compound & space group & method & energy separation of the spin-split valence bands [meV] \\
\hline
C1 Ca4 N4 & Pnma, #62 & ML-r²SCAN + SOC & 0.00 \\
Al1 Cs1 F6 Mg1 & Imma, #74 & ML-r²SCAN + SOC & 0.00 \\
Bi1 I3 Sr3 & Pm-3m, #221 & ML-r²SCAN + SOC & 0.00 \\
Ca9 Hf10 Mg6 N30 Zr5 & Cmcm, #63 & ML-r²SCAN + SOC & 0.00 \\
CsLiHgBr4 & Imma & ML-r²SCAN + SOC & 0.00 \\
RbTl4Br5 & I-4c2 & ML-r²SCAN + SOC & 0.44 \\
BaCd3ScGaO7 & P63mc & ML-r²SCAN + SOC & 0.01 \\
K1 O4 Po1 Rb1 & Cm, #8 & ML-r²SCAN + SOC & 4.00 \\